Surrogate-model predictions

Q: What does ML-predicted r2SCAN+rVV10 give for a film of Ti6Ge5(110) on CuSe2(001)?
A: The work per unit area to separate the interface into two free surfaces is 2.68 J/m^2.

Q: What does ML-predicted r2SCAN+rVV10 give for P4/mmm MnPd(110) on I41/amd TiO2(101) (remark: this method failed a lab check: work of separation)?
A: The work per unit area to separate the interface into two free surfaces is 1.39 J/m^2.

Q: What does ML-predicted r2SCAN+rVV10 give for a film of Cr(100) on SnO2(110) (remark: this method failed a lab check: work of separation)?
A: The work per unit area to separate the interface into two free surfaces is 2.43 J/m^2.

Task: estimate the ML-predicted r2SCAN+rVV10 result for a film of CaGeN2(110) on TlErS2(0001).
Answer: work per unit area to separate the interface into two free surfaces 0.39 J/m^2

Q: What does ML-predicted r2SCAN+rVV10 give for a film of trigonal SiO2(10-10) on MgTiO3(01-12)?
A: The work per unit area to separate the interface into two free surfaces is 3.85 J/m^2.

Q: What does ML-predicted r2SCAN+rVV10 give for a film of ScSe(100) on Ta2Se(001)?
A: The work per unit area to separate the interface into two free surfaces is 0.46 J/m^2.

Task: estimate the ML-predicted r2SCAN+rVV10 result for a film of MnBi(10-10) on Nb2Se3(10-1).
Answer: work per unit area to separate the interface into two free surfaces 0.38 J/m^2

Task: estimate the ML-predicted r2SCAN+rVV10 result for a film of TlSbTe2(0001) on rhombohedral InSe(0001).
Answer: work per unit area to separate the interface into two free surfaces 0.17 J/m^2

Q: What does ML-predicted r2SCAN+rVV10 give for a film of Na3Sb(0001) on La4Ti3O12(01-12)?
A: The work per unit area to separate the interface into two free surfaces is 1.34 J/m^2.

Task: estimate the ML-predicted r2SCAN+rVV10 result for Pm-3m BaNbO3(110) on P6222 NbSi2(0001).
Answer: work per unit area to separate the interface into two free surfaces 1.62 J/m^2

Task: estimate the ML-predicted r2SCAN+rVV10 result for a film of Zr2InN(0001) on Mo(111).
Answer: work per unit area to separate the interface into two free surfaces 3.91 J/m^2

Task: estimate the ML-predicted r2SCAN+rVV10 result for a film of ScVO4(101) on InSe(0001) [P63/mmc].
Answer: work per unit area to separate the interface into two free surfaces 0.35 J/m^2

Q: What does ML-predicted r2SCAN+rVV10 give for a film of LiPb(10-11) on SrRuO3(010)?
A: The work per unit area to separate the interface into two free surfaces is 2.87 J/m^2.

Q: What does ML-predicted r2SCAN+rVV10 give for a film of TbZn(100) on BeSe(110) (remark: this method failed a lab check: work of separation)?
A: The work per unit area to separate the interface into two free surfaces is 1.54 J/m^2.

Task: estimate the ML-predicted r2SCAN+rVV10 result for a film of tetragonal YSi2(101) on TiIr3(110).
Answer: work per unit area to separate the interface into two free surfaces 4.92 J/m^2

Task: estimate the ML-predicted r2SCAN+rVV10 result for a film of Cu3Sn(100) on Tl(10-10).
Answer: work per unit area to separate the interface into two free surfaces 1.29 J/m^2

Task: estimate the ML-predicted r2SCAN+rVV10 result for Mo2B(101) (CuAl2 type) with a Bi(0001) overlayer (remark: this method has passed no lab check, and failed one on pairs that react).
Answer: reversible work per unit area to separate the interface into two free surfaces 1.89 J/m^2

Task: estimate the ML-predicted r2SCAN+rVV10 result for Pm-3m MgAu(110) on Pm-3m Ca3BiN(110) (remark: this method failed a lab check: work of separation).
Answer: work per unit area to separate the interface into two free surfaces 0.81 J/m^2

Task: estimate the ML-predicted r2SCAN+rVV10 result for a film of Dy(0001) on MnPd(110).
Answer: work per unit area to separate the interface into two free surfaces 3.2 J/m^2

Task: estimate the ML-predicted r2SCAN+rVV10 result for LiF(001) (rock salt type) with a Ca(001) overlayer (remark: this method failed a lab check: a work of adhesion's change between two substrates).
Answer: reversible work per unit area to separate the interface into two free surfaces 0.28 J/m^2

Q: What does ML-predicted r2SCAN+rVV10 give for Pm-3m NdZn(111) on Fm-3m PbSe(111) (remark: this method failed a lab check: work of separation)?
A: The work per unit area to separate the interface into two free surfaces is 2.02 J/m^2.

Task: estimate the ML-predicted r2SCAN+rVV10 result for I4/mmm TiAl3(112) on Pm-3m Cu3Au(100).
Answer: work per unit area to separate the interface into two free surfaces 3.67 J/m^2

Q: What does ML-predicted r2SCAN+rVV10 give for a film of HfMo2(100) on Zr3Ge(100)?
A: The work per unit area to separate the interface into two free surfaces is 4.18 J/m^2.

Task: estimate the ML-predicted r2SCAN+rVV10 result for SrO-terminated SrTiO3(001) (cubic perovskite type) with a Na(110) overlayer (remark: this method failed a lab check: a work of adhesion's change between two substrates).
Answer: reversible work per unit area to separate the interface into two free surfaces 0.41 J/m^2